(221) cubic Pd1 Ta3 surface (Pm3̄n) / ML-r2SCAN / surface energy γ: 2.7 J/m²